However they are worded, all statements below give machine-learned estimates of the named method's results, not calculations or measurements. Some random noise has been added.

At the ML-hybrid DFT (HSE06) level, the complex binding energy (positive = bound) for neutral pair from neutral constituents for the complex formed by Be replacing Y and Zr replacing Y in cubic Y<sub>2</sub>O<sub>3</sub> is 4.62 eV.
Estimated binding energy (neutral pair relative to its separate neutral parts, positive if bound) for 1L MoTe₂ with the Ta adatom sitting right next to Au occupying one Te site (ML-hybrid DFT (HSE06)): 1.52 eV.
According to ML-hybrid DFT (HSE06), the association energy (neutral pair from neutral constituents, positive means attraction) for the (Ti$_{Ga}$–Nb$_{i}$) defect complex in monoclinic Ga$_{2}$O$_{3}$ equals -0.3 eV.
If ML-hybrid DFT (HSE06) is used for Li on Zr's site next to P on Zr's site in monoclinic ZrO2 (P21/c), the resulting association energy (neutral pair from neutral constituents, > 0 is attractive) is about 5.4 eV.
[ML-hybrid DFT (HSE06)] The binding energy (positive if they attract) (between neutral defects) for the P_Y–Co_i complex in cubic yttrium(III) oxide is 3.4 eV.
Entry for one Ag atom adsorbed on the sheet adjacent to an extra S atom on the monolayer in 1L WSe₂: ML-hybrid DFT (HSE06) pair binding strength (energy by which the neutral pair lies below its separate neutral constituents) = 1.6 eV.
Note that the ML-hybrid DFT (HSE06) pairing energy for neutral defects (energy released on pairing) for interstitial Na next to interstitial Zr in ZnTe (F-43m) is 0.4 eV.
The complex binding energy (positive = bound) for neutral pair from neutral constituents for a defect pair of Ni in an interstitial position and N at the O position in hexagonal La₂O₃, according to ML-hybrid DFT (HSE06), is about 3.94 eV.
